# Surrogate-model predictions for known or invented materials (not first-principles results)

With ML-DFT (r2SCAN), we obtain for Sc6Ta5Nb12Al2B18 (space group P1, no. 1) a shear modulus G of 151 GPa.
With ML-r²SCAN+rVV10, we obtain for Cs2Na2CeS4 (space group C2/m, no. 12) a hole effective mass of 2.71 m₀.
With ML-r²SCAN with HSE06's shift, we obtain for a-Se-Ga-Ge-Sb (29 at.% Ga, 9 at.% Ge and 6 at.% Sb, balance Se) (remark: a learned potential made the glass; this method failed a lab check) a predicted Tauc gap of 1.46 eV.
Calculations on AuZr deposited on a-ZrO2, with 2 interfacial O atoms per nm² with ML-DFT (r2SCAN) (remark: a learned potential made the glass; this method failed a lab check) yield an effective work function of 3.67 eV.